Output of a DFT surrogate for real and hypothetical materials (not first-principles results).

an ML model of the study of adsorption in HSE06 (starting from r2SCAN's structures) run on monoclinic Sr2MnTeO6 (10-2) (P21/c) finished: HSE06 adsorption energy of NH3 = -1.0 eV
ML-r2SCAN meta-GGA run on cubic ScFe3 (Pm-3m) finished: room-temperature resistivity = 21 μΩ cm
ML-r2SCAN meta-GGA run on monoclinic Rb5PdO6 (C2/m) finished: estimated band-gap energy = 0.0 eV
ML-r2SCAN with HSE06's shift run on a-P9.7Te8.5Ta7.6Si4.6O69.6 (remark: a learned potential made the glass; this method failed a lab check) finished: estimated optical band gap (Tauc) = 4.2 eV
ML-r2SCAN+rVV10 run on cubic MgTi3N4 (Pm-3m) finished: G-modulus = 214 GPa
ML-HSE06+SOC run on In0.0625Ga0.9375As0.1875P0.8125/In0.25Al0.75As0.5P0.5 heterostructure (substrate: Si0.25Ge0.75(001)) (remark: this method failed a lab check) finished: Ec(In0.25Al0.75As0.5P0.5) - Ec(In0.0625Ga0.9375As0.1875P0.8125) = -0.1 eV
ML-r2SCAN meta-GGA run on film of ZrTc on a-ZrO2 (remark: a learned potential made the glass) finished: unrelaxed W_sep = 3.8 J/m^2
ML-HSE06 hybrid DFT run on triclinic Bi6Cr5Se16 (P-1) finished: estimated band-gap energy = 0.0 eV
ML-HSE06 hybrid DFT run on orthorhombic Sn2MoWO8 (Ama2) finished: formation energy per atom = -1.7 eV per atom
ML-r2SCAN+rVV10 run on film of TmAu(110) on cubic TaN(100) (remark: this method failed a lab check) finished: work per unit area to separate the interface into two free surfaces = 2.3 J/m^2
ML-r2SCAN meta-GGA run on Zr3Ti4Ge4 (Immm) finished: Drude plasma frequency = 2.5 eV
ML-r2SCAN+rVV10 run on tetragonal CdGa2Al2SiSb6 (110) (I-42d) finished: ionisation energy = 4.9 eV